Estimates for ideal, clean interfaces

Formula & Functional & Remark & Ideal work of separation [J/m^2] \\
\hline
cubic TaIr₃(110)/tetragonal CuAlSe₂(110) junction & ML-estimated r²SCAN+rVV10 & this method failed a lab check: work of separation & 2.67 \\
hexagonal Hf(0001)/trigonal HfS₂(0001) junction & ML-estimated r²SCAN+rVV10 & this method failed a lab check: work of separation & 1.94 \\
fcc Cu(111)/tetragonal Pt₃Ge(101) junction & ML-estimated r²SCAN+rVV10 & - & 3.23 \\
Na(110) bonded to cubic perovskite-structured KTaO₃(110) & ML-estimated r²SCAN+rVV10 & this method failed a lab check: a work of adhesion's change between two substrates & 0.81 \\
cubic K₂O(111)/cubic AlAs(111)B junction & ML-estimated r²SCAN+rVV10 & - & 1.68 \\
rutile IrO₂(110)/hexagonal NbN(101̄0) junction & ML-estimated r²SCAN+rVV10 & - & 1.73 \\
rock-salt LiF(100)/tetragonal PbClF(001) junction & ML-estimated r²SCAN+rVV10 & - & 0.22 \\
tetragonal NbAs(001)/monoclinic ScNbO₄(111̄) junction & ML-estimated r²SCAN+rVV10 & this method failed a lab check: work of separation & 2.63 \\
body-centered tetragonal In(110)/cubic InP(110) junction & ML-estimated r²SCAN+rVV10 & this method failed a lab check: work of separation & 0.9 \\
tetragonal TiAl(101)/antiperovskite Ti₃InN(100) junction & ML-estimated r²SCAN+rVV10 & - & 3.31 \\
Pmmn Cu3Al(100) on P-3m1 Mg3Sb2(0001) & ML-estimated r²SCAN+rVV10 & this method failed a lab check: work of separation & 1.33 \\
hexagonal Ta₂GaC(0001)/AlB2-type ThNi₂(101̄0) junction & ML-estimated r²SCAN+rVV10 & - & 5.22 \\
Immm Ti3B4(001) on Cmce Ga(111) & ML-estimated r²SCAN+rVV10 & - & 3.05 \\
Bi(0001) bonded to δ-MoN-structured MoN(101̄1) & ML-estimated r²SCAN+rVV10 & this method has passed no lab check, and failed one on pairs that react & 1.39 \\
trigonal Ti₆O(101̄0)/rock-salt PaN(100) junction & ML-estimated r²SCAN+rVV10 & - & 3.88 \\
hexagonal CaP(101̄0)/orthorhombic KNbO₃(010) junction & ML-estimated r²SCAN+rVV10 & - & 1.25 \\
Immm LiC(101) on Fm-3m PbS(100) & ML-estimated r²SCAN+rVV10 & - & 0.38 \\
β′-TaRu(101)/cubic Mg₂Ge(110) junction & ML-estimated r²SCAN+rVV10 & this method failed a lab check: work of separation & 3 \\
orthorhombic Rb₂ZnCl₄(001)/hexagonal WSe₂(0001) junction & ML-estimated r²SCAN+rVV10 & - & 0.23 \\
palmierite-type Ba₃V₂O₈(0001)/orthorhombic Ge₂ON₂(100) junction & ML-estimated r²SCAN+rVV10 & - & 0.74 \\
MAX-phase Zr₂InN(0001)/orthorhombic CrB(010) junction & ML-estimated r²SCAN+rVV10 & - & 5.14 \\
β-Ta₂N(101̄0)/cubic SrO(100) junction & ML-estimated r²SCAN+rVV10 & this method failed a lab check: work of separation & 2.79 \\
NiAl(110) on Mo-ended SrMoO3(001) (cubic perovskite structure) & ML-estimated r²SCAN+rVV10 & this method has passed no lab check, and failed one on pairs that react & 1.87 \\
cubic InAs(100)/tetragonal AgGaSe₂(101) junction & ML-estimated r²SCAN+rVV10 & - & 0.83 \\
Pm-3m MgPd(100) on Cmcm TiSi2(010) & ML-estimated r²SCAN+rVV10 & - & 3.3 \\
cubic LaCd(100)/C15 LuIr₂(111) junction & ML-estimated r²SCAN+rVV10 & - & 3.69 \\
cubic CeO₂(111)/cubic AlAs(111)A junction & ML-estimated r²SCAN+rVV10 & - & 2.24 \\
orthorhombic RuB₂(110)/cubic GaAs(110) junction & ML-estimated r²SCAN+rVV10 & this method failed a lab check: work of separation & 1.96 \\
cubic Ca(111)/hexagonal WSe₂(0001) junction & ML-estimated r²SCAN+rVV10 & this method failed a lab check: work of separation & 1.01 \\
P63/mmc Os(10-10) on Pnma PdGe(111) & ML-estimated r²SCAN+rVV10 & - & 3.95 \\
tetragonal W₂B(211)/tetragonal PbClF(001) junction & ML-estimated r²SCAN+rVV10 & this method failed a lab check: work of separation & 0.94 \\
P42/mnm IrO2(100) on Fd-3m C(111) & ML-estimated r²SCAN+rVV10 & this method failed a lab check: work of separation & 5.05 \\